Surrogate-model predictions

Calculations on the $\mathrm{B_{Si}}$–$\mathrm{Al_{C}}$ center in β-SiC with ML-HSE yield a binding energy (positive if they attract) (between neutral defects) of 2.74 eV.